Values estimated by a neural network for possibly hypothetical materials (not calculations)

| Compound | Space group | Method | Static k value |
|---|---|---|---|
| Ba2MgPuO5 | Cmc21 | ML-r2SCAN and r2SCAN+rVV10 | 16 |
| TcSnMoO6 | P42nm | ML-r2SCAN+U and HSE06 | 17 |
| NaCaI3H2 | Pnma | ML-r2SCAN meta-GGA | 9 |
| SrCu2O3 | Immm | ML-PBE0 | 13 |
| Cd2TiHfO6 | P21/c | ML-r2SCAN+U and HSE06 | 73 |
| Be4In2Te3Se4 | P-1 | ML-r2SCAN and r2SCAN+rVV10 | 10 |
| Ca3Nb2O8 | I41/a | ML-r2SCAN meta-GGA | 18 |
| Mg2Zr3O8 | P1 | ML-r2SCAN meta-GGA | 18 |
| Na2SrSnS4 | R3c | ML-r2SCAN and r2SCAN+rVV10 | 10 |
| V2AsO6 | R3m | ML-r2SCAN+U, with HSE06's ε∞ | 15 |
| Dy2ZnS4 | Pnma | ML-r2SCAN meta-GGA | 13 |
| Mg2Si5N8 | P21 | ML-r2SCAN meta-GGA | 9 |
| CsMgCl3·2H2O | Pcca | ML-r2SCAN+U and HSE06 | 6.5 |
| BiMg2GaO6 | R3 | ML-r2SCAN meta-GGA | 13 |
| BeGeAsSb | C2 | ML-r2SCANh | 13 |
| Ga2Te3 | I41md | ML-r2SCAN and r2SCAN+rVV10 | 9 |
| CaSi2O5 | Pbam | ML-r2SCAN meta-GGA | 9 |
| RaSr3Zr4O12 | Amm2 | ML-HSE06 hybrid DFT | 43 |
| Ag23Au(PO4)8 | I-4 | ML-PBE0 | 11 |
| FeSeF | C2/m | ML-r2SCAN and r2SCAN+rVV10 | 12 |
| Sr3Zr2MoO9 | C2/m | ML-r2SCAN+U and HSE06 | 36 |
| RbHoF4 | Pnma | ML-r2SCAN meta-GGA | 8 |
| C12H16OSe2 | P-1 | ML-r2SCAN and r2SCAN+rVV10 | 4.1 |
| Si2(CN2)N2 | Aea2 | ML-r2SCAN meta-GGA | 5.9 |
| KSc2InS4 | P2/m | ML-r2SCAN meta-GGA | 30 |
| BeGeSbP | Cc | ML-r2SCAN meta-GGA | 13 |
| LiSrCoF6 | P21/c | ML-r2SCAN+U and HSE06 | 8 |
| Cs3La4AgMo8O32 | P-3m1 | ML-r2SCAN meta-GGA | 10 |
| Ba7Ir(BO3)6 | R-3 | ML-r2SCAN meta-GGA | 11 |
| K4Al6Ga3P11 | R-3m | ML-r2SCAN meta-GGA | 11 |
| Gd3Ta2ZnIr3O15 | Fddd | ML-r2SCAN meta-GGA | 25 |
| HgCdTeS | R3m | ML-HSEsol | 14 |